| Compound | Space group | Functional | Poisson ratio |
|---|---|---|---|
| Bi16 Mo2 Ni24 Sb8 W1 Y21 | Pmmm, orthorhombic | ML-DFT (r2SCAN) | 0.275 |